Surrogate-model predictions

cubic HfC(100)/orthorhombic MgSiN2(100) junction by ML-predicted r²SCAN+rVV10 (remark: this method failed a lab check: work of separation) => work of separation 1.58 J/m²
P63/mmc Ti2GaN(0001) on Pnma NiGe(011) by ML-predicted r²SCAN+rVV10 => work of separation 3.79 J/m²
Na(110)/α-MoB-type WB(112) by ML-predicted r²SCAN+rVV10 (remark: this method has passed no lab check, and failed one on pairs that react) => work of separation 1.48 J/m²
orthorhombic AlGaN2(010) [wurtzite (10-10)]/cubic C(111) junction by ML-predicted r²SCAN+rVV10 => work of separation 3.67 J/m²
Pnma IrSi(011) on P21/c Pb2O3(10-2) by ML-predicted r²SCAN+rVV10 (remark: this method failed a lab check: work of separation) => work of separation 2.37 J/m²
rhombohedral B(01-12)/rhombohedral Ga7Te10(01-12) junction by ML-predicted r²SCAN+rVV10 => work of separation 1.67 J/m²
I4/mmm Mn2Au(110) on R-3c Al2O3(0001) by ML-predicted r²SCAN+rVV10 (remark: this method failed a lab check: work of separation) => work of separation 1.51 J/m²
orthorhombic Ir2Si(010)/bcc W(110) junction by ML-predicted r²SCAN+rVV10 => work of separation 6.11 J/m²
CuZn(110) on NbO(110) (niobium monoxide structure) by ML-predicted r²SCAN+rVV10 (remark: this method has passed no lab check, and failed one on pairs that react) => work of separation 2.44 J/m²
tetragonal RbN3(112)/cubic GeTe(100) junction by ML-predicted r²SCAN+rVV10 => work of separation 0.26 J/m²
orthorhombic TiSi(110)/pyrochlore Ca2Ta2O7(110) junction by ML-predicted r²SCAN+rVV10 (remark: this method failed a lab check: work of separation) => work of separation 1.04 J/m²
trigonal Li2CeP2(0001)/orthorhombic RuGa2(010) junction by ML-predicted r²SCAN+rVV10 => work of separation 1.39 J/m²
fcc Au(110)/cubic AuZn(110) junction by ML-predicted r²SCAN+rVV10 => work of separation 2.37 J/m²
cubic LuMg(100)/rhombohedral Sb2Te3(0001) junction by ML-predicted r²SCAN+rVV10 (remark: this method failed a lab check: work of separation) => work of separation 2.67 J/m²
tetragonal TiSb2(112)/β-Ta2N(10-10) junction by ML-predicted r²SCAN+rVV10 => work of separation 3.22 J/m²
trigonal NiTe2(0001)/trigonal Er2O2Se(0001) junction by ML-predicted r²SCAN+rVV10 (remark: this method failed a lab check: work of separation) => work of separation 0.53 J/m²